ML-r2SCAN+rVV10 predicts that amorphous Te86Sb14 oxide (remark: a learned potential made the glass) has a Young's modulus of 48.6 GPa.
ML-r2SCAN+rVV10 gives amorphous As83B17 oxynitride with 28% N (remark: a learned potential made the glass) a Young's modulus of 57 GPa.
ML-r2SCAN+rVV10 gives 75.5ZrO2–12.8SiO2–6.4Al2O3–5.3TiO2 glass (mol%) (remark: a learned potential made the glass) a Young's modulus of 130 GPa.
ML-r2SCAN+rVV10 gives 82.4TeO2–17.6La2O3 glass (mol%) (remark: a learned potential made the glass) a Young's modulus of 44.4 GPa.